Machine-learning estimates, not calculations

At the ML-predicted HSE06 hybrid DFT level, interstitial Be next to interstitial H in theta-Al2O3 (space group C2/m) (remark: shallow levels aren't counted) shows a transition level ε(3+/+) measured from the VBM of 2.75 eV.
According to ML-predicted HSE06 hybrid DFT, the (Crᵢ–Va_Zr) defect complex in monoclinic ZrO₂ (remark: shallow levels aren't counted) has a transition level ε(-/2-) measured from the VBM of 3 eV.
At the surrogate HSE06 hybrid DFT level, the (Sn_Hf–Na_Hf) defect complex in o-HfO₂ (space group Pca2₁) (remark: shallow levels aren't counted) shows a transition level ε(0/-) measured from the VBM of 0.98 eV.
According to surrogate HSE06 hybrid DFT, the (Zr_C–N_C) defect complex in 4H-SiC (remark: shallow levels aren't counted) has a transition level ε(2+/+) measured from the VBM of 0.91 eV.